{"compound": "NiFe2S3", "space_group": "R-3c", "method": "ML-DFT-r2SCAN", "DOS at the Fermi level [per eV per atom]": 0.346}
{"compound": "In0.375Al0.625As0.25Sb0.75/Al0.25Ga0.75As0.3125Sb0.6875 heterojunction, coherently strained to (001)-oriented GaAs0.125Sb0.875", "method": "ML-HSE06+SOC", "predicted energy gap of In0.375Al0.625As0.25Sb0.75 [eV]": 1.21}
{"compound": "Sc6Se2OS3", "space_group": "C2/m", "method": "ML-DFT-r2SCAN", "Poisson ratio": 0.260}
{"compound": "Rb2MnF", "space_group": "Cmcm", "method": "ML-DFT-r2SCAN", "R at λ = 633 nm [%]": 32.5}
{"compound": "RbGdMo2O8", "space_group": "P2/c", "method": "ML-DFT-r2SCAN", "Debye temperature ΘD based on the mean phonon frequency ⟨ω⟩ [K]": 683}
{"compound": "PdW", "space_group": "Pmmn", "method": "ML-DFT-r2SCAN", "absorptance averaged over the solar spectrum in the opaque limit [%]": 37.5}
{"compound": "CdSiP2 chalcopyrite", "system": "P_Cd, at the defect's most favorable μ limit", "method": "ML-r2SCAN with HSE06 band edges", "remark": "further charges may be stable", "defect formation energy at the valence band maximum (q = +1) [eV]": 1.08}
{"compound": "Ru(SCN)2", "space_group": "C2/m", "method": "ML-r2SCAN+rVV10", "elastic constant C66 [GPa]": 24.7}